# ML estimates for materials that may not exist (not first-principles results)

| formula | symmetry | case | functional | remark | result |
|---|---|---|---|---|---|
| zinc cadmium sulfide (ZnCdS2) | #33 | S antisite on the Zn site, in the growth environment that most promotes this defect | ML-r²SCAN with HSE06 band edges | further charges may be stable | ΔH_f (E_F = E_VBM + E_g/2) 2.16 eV |
| (10-14) Cs2BrF surface | #166 | - | ML-r2SCAN meta-GGA | - | ionization potential (IP) 5.34 eV |
| tetragonal Zr2Si(211)/trigonal SrZn2P2(0001) | - | - | ML-r²SCAN+rVV10 | this method failed a lab check | interface separation energy 2.05 J/m^2 |
| AgMg(110) on AlN(11−20) (wurtzite structure) | - | - | ML-r²SCAN+rVV10 with HSE06 band edges | - | electron injection barrier 2.80 eV |